Properties predicted by machine learning for possibly hypothetical materials:

Formula & Symmetry & System & Functional & Remark & Result \\
\hline
CaPdScN & #129 & Ca vacancy migration, path: the easiest & ML-r2SCAN on a learned potential's paths & - & barrier height for migration 0.9 eV \\
HfNbOx glass (Hf:Nb = 66:34) & - & - & ML-r2SCAN with HSE06's shift & a learned potential made the glass; this method failed a lab check & estimated optical band gap Eg from the Tauc plot 4.3 eV \\
Ti3Pd (210) & #223 & - & ML-r²SCAN & - & electron work function 3.9 eV \\
Ba11H16NO5P & #4 & - & ML-r2SCAN+rVV10 & - & me* 1.8 mₑ \\